Estimates, from a fitted model

ML-estimated Debye temperature of LaI₂.₅₅Br₀.₄₅ at 300 K: 146 kelvins